Surrogate-model predictions

ML-estimated HSE06 hybrid DFT run on diamond cubic Si in Fd-3m, interstitial Ni next to interstitial O finished: binding energy (positive if they attract) (Ni_i(0) + O_i(0) → Ni_i–O_i(0)) = 0.36 eV
estimated HSE06 hybrid DFT run on m-ZrO2, C_Zr–Al_Zr pair (remark: shallow levels aren't counted) finished: transition level below conduction band (+2/+1) = 4.58 eV